Rb₂ZrAu₂O₄ (space group R3̄); ML-DFT (r2SCAN); estimated fundamental gap including spin–orbit effects 2.48 eV
MgV₂Cr₁₂Cu (space group P4/mmm); ML-DFT (r2SCAN); volume-normalized absorption cross section of a small nanosphere in water (700–1350 nm) 3.67 μm²/μm³
Tb₃NiSnSe₇ (space group P6₃); ML-DFT (r2SCAN); electron effective mass along [001] 1.85 m₀
H₃RhO₃ (space group R3̄); ML-DFT (r2SCAN); basal-plane hole effective mass 5.8 m₀
Ir₂PtCu₃ (space group Cmmm); ML-DFT (r2SCAN); VLT (10 nm film) 17.8 %
RhAs₃(PO₄)₆ (space group R3); ML-DFT (r2SCAN); effective mass of conduction electrons within the a–b plane 1.45 m₀
BaMnC (space group P42/mmc); ML-DFT (r2SCAN); Young's modulus 62 GPa
O₁₄RuIr (space group Cmmm); ML-DFT (r2SCAN); ωp,max 2.02 eV
Gd₅Sb₃ (space group P6₃/mcm); ML-r2SCAN+rVV10; volume dependence of the magnetic moment, ∂ln m/∂ln V 0.10
La₃Sc₉Al₄Sb₄ (space group P2₁/m); ML-r2SCAN+rVV10 (remark: probably metallic, and in good metals electrons carry most of the heat); minimum phonon thermal conductivity 0.702 W m-1 K-1
YRh2Al (space group R-3m); ML-DFT (r2SCAN); real dielectric function ε1(633 nm) -4.4
LaIrC2 (space group Amm2); ML-DFT (r2SCAN); smallest intraband plasma frequency 1.57 eV